Calculated results with some random noise added

Compound, Symmetry, System, Theory, Remark, Result
fluorite-type CaF2, -, "interstitial titanium (Ti_i) diffusion, q=+2, unpaired electrons: 2", approximate HSE, -, migration barrier (in all three dimensions) 3.35 eV
4H-SiC, -, arsenic-vacancy pair (As_Si–Va_C), approximate HSE, -, binding energy (positive if they attract) (As_Si(+1) + v_C(-1) → As_Si–v_C(0)) 2.14 eV
h-BN, -, magnesium-nitrogen pair (Mg_B–N_B), approximate HSE, -, binding energy (positive if they attract) (Mg_B(+1) + N_B(+1) → Mg_B–N_B(+2)) 1.48 eV
monoclinic HfO2, "P21/c, monoclinic", nitrogen-copper pair (N_O–Cu_i), approximate HSE, -, binding energy (positive if they attract) (N_O(-1) + Cu_i(+1) → N_O–Cu_i(0)) 0.83 eV
2H-AlN, -, beryllium-silicon pair (Be_Al–Si_Al), approximate HSE, -, transition level above valence band (+1/0) 0.38 eV
bixbyite In2O3, "Ia-3, cubic", carbon-zirconium pair (C_O–Zr_In), approximate HSE, C_O–Zr_In(+2) has rearranged away from the named sites, binding energy (positive if they attract) (C_O(+2) + Zr_In(+1) + e⁻ → C_O–Zr_In(+2)) -0.43 eV
α-quartz SiO2, "P3221, trigonal", magnesium-hydrogen pair (Mg_Si–H_i), approximate HSE, Mg_Si–H_i(-3) is lower with its parts further apart; the host may rearrange around Mg_Si–H_i(-3); Mg_Si–H_i(-3) may not be converged, binding energy (positive if they attract) (Mg_Si(-2) + H_i(-1) → Mg_Si–H_i(-3)) -1.47 eV
wurtzite GaN, -, lithium-manganese pair (Li_Ga–Mn_Ga), approximate HSE, -, binding energy (positive if they attract) (between neutral defects) 1.9 eV
rutile GeO2, -, arsenic-nitrogen pair (As_Ge–N_O), approximate HSE, -, transition level above valence band (+1/0) 1.86 eV
ZnGaInO4, "P2/m, monoclinic", "nitrogen-nitrogen pair (N_O–N_O), ordered alloy phase", approximate HSE, -, transition level above valence band (+2/+1) 2.19 eV
zinc-blende GaAs, -, arsenic-carbon pair (As_Ga–C_As), approximate HSE, -, transition level above valence band (0/-1) 1.16 eV
HfZrO4, Pc, "La on Zr's site next to interstitial H, an ordered alloy", approximate HSE, the host may rearrange around La_Zr–H_i(+2); the host may rearrange around La_Zr(+1), binding energy (positive if they attract) (La_Zr(+1) + H_i(+1) → La_Zr–H_i(+2)) 0.46 eV
monoclinic ZrO2, P21/c, Al on Zr's site next to N on O's site, approximate HSE, the host may rearrange around Al_Zr–N_O(0), transition level above valence band (0/-2) 2.98 eV
diamond-cubic Ge, -, boron-boron pair (B_Ge–B_Ge), approximate HSE, -, binding energy (positive if they attract) (B_Ge(-1) + B_Ge(-1) → B_Ge–B_Ge(-2)) -0.67 eV
MgO, Fm-3m, F on O's site next to Ti on Mg's site, approximate HSE, -, binding energy (positive if they attract) (F_O(+1) + Ti_Mg(0) + e⁻ → F_O–Ti_Mg(0)) 0.21 eV
sinoite (Si2N2O), -, carbon-carbon pair (C_N–C_N), approximate HSE, -, binding energy (positive if they attract) (C_N(-1) + C_N(0) → C_N–C_N(-1)) 0.28 eV
A-La2O3, -, hafnium-yttrium pair (Hf_La–Y_La), approximate HSE, -, binding energy (positive if they attract) (Hf_La(-1) + Y_La(0) → Hf_La–Y_La(-1)) -0.07 eV
2H-WSe2, -, phosphorus-vacancy pair (P_Se–Va_W), approximate HSE, P_Se–v_W(+1) can rearrange into a lower defect; P_Se–v_W(0) can rearrange into a lower defect; P_Se–v_W can rearrange into a lower defect, transition level above valence band (+1/0) 0.34 eV
zinc-blende ZnTe, -, "interstitial sulfur (S_i) diffusion, q=-2", approximate r²SCAN, -, migration barrier (in all three dimensions) 1.26 eV
c-Si, -, cobalt at an interstitial site (Co_i), approximate HSE, -, transition level above valence band (+1/0) 1.12 eV
fcc Al, -, germanium–vacancy pair moving on the aluminum sublattice, approximate r²SCAN, -, migration barrier (in all three dimensions) 1.27 eV
α-Al2O3, "R-3c, rhombohedral", carbon-hafnium pair (C_O–Hf_Al), approximate HSE, C_O–Hf_Al(+4) may not be converged; the host may rearrange around C_O–Hf_Al(+4), transition level above valence band (+4/+3) 2.23 eV
β-Ga2O3, "C2/m, monoclinic", aluminum-carbon pair (Al_Ga–C_O), approximate HSE, -, transition level above valence band (-1/-2) 3.96 eV
beta-Si3N4, -, vacant nitrogen site (Va_N), approximate HSE, -, transition level above valence band (+3/+1) 0.74 eV